Surrogate-model predictions

surrogate HSE06 gives K on Y's site next to W on Y's site in cubic Y2O3 (Ia-3) (remark: shallow levels aren't counted) a transition level above valence band (-1/-2) of 4.96 eV.
surrogate HSE06 gives H_i-Te_O in theta-alumina (remark: shallow levels aren't counted) a transition level above valence band (+1/-1) of 4.45 eV.
surrogate HSE06 gives Mg_Hf-Lu_Hf in ferroelectric orthorhombic hafnium oxide (remark: shallow levels aren't counted) a transition level above valence band (0/-1) of 1.01 eV.
ML-predicted HSE06 gives O_i-Te_O in α-quartz silica (P3221) (remark: shallow levels aren't counted) a transition level above valence band (0/-1) of 5.05 eV.
ML-estimated HSE06 predicts that La on Al's site next to Zr on Al's site in wurtzite AlN (P63mc) (remark: shallow levels aren't counted) has a transition level above valence band (+1/0) of 4.43 eV.
ML-HSE06 gives N_i-Li_Ga in hexagonal gallium nitride (remark: shallow levels aren't counted) a transition level above valence band (0/-1) of 1.58 eV.
surrogate HSE06 gives Co_i-Be_Si in 3C-silicon carbide (remark: shallow levels aren't counted) a transition level above valence band (0/-1) of 1.71 eV.
ML-predicted HSE06 predicts that Sn on Si's site next to Ti on Si's site in beta-Si3N4 (P63/m) (remark: shallow levels aren't counted) has a transition level above valence band (-2/-3) of 4.63 eV.
ML-HSE06 predicts that Pt_C-Ge_C in diamond (carbon) (remark: shallow levels aren't counted) has a transition level above valence band (-1/-2) of 4.39 eV.
ML-HSE06 gives Zr_B-Sn_B in zinc-blende boron nitride (remark: shallow levels aren't counted) a transition level above valence band (+1/0) of 4.04 eV.
ML-estimated HSE06 gives Na_i-Pd_Si in diamond cubic silicon (Fd-3m) (remark: shallow levels aren't counted) a transition level above valence band (0/-1) of 0.94 eV.
estimated HSE06 gives P_Ga-In_Ga in β-gallium oxide (C2/m) (remark: shallow levels aren't counted) a transition level above valence band (+2/0) of 3.67 eV.